1. monoclinic NaLiAlF5 (space group C2/c, #15): ML-r²SCAN mean electron effective mass 0.60 m_e